Estimates, from a fitted model

# ML-estimated band gap [eV]
Ho$_{0.99}$Lu$_{0.01}$NbO$_4$ | 4.93
Sr$_3$Si$_{0.95}$Ga$_{0.05}$O$_5$ | 5.64
Al3Ag3Bi2Te6Se3 | 0.82
BiRb$_4$As$_3$S$_7$ | 1.63
CuIn$_{0.8}$Ga$_{0.2}$Se$_2$ | 1.10
Cu$_2$ZnMn$_{0.88}$Si$_{0.12}$S$_4$ | 1.72
Ba$_4$P$_2$S | 1.27
Hf$_3$Ge$_2$Te$_{10}$ | 0.46
Ag2S4Te (I-42m) | 1.84
Te$_{0.8}$Fe$_{0.2}$ | 0.36
Cs2HgS2 | 3.31
Y4GaBiS8.99O0.01 (Aea2) | 2.02